Machine-learning estimates, not calculations

Fd-3m Fe3O4(110) on Fm-3m Ag(100) by ML-estimated r2SCAN+rVV10 => W_sep 1.02 J m-2
hexagonal BaAg5(11-21)/B1 KF(100) interface by ML-estimated r2SCAN+rVV10 (remark: this method failed a lab check: work of separation) => W_sep 0.42 J m-2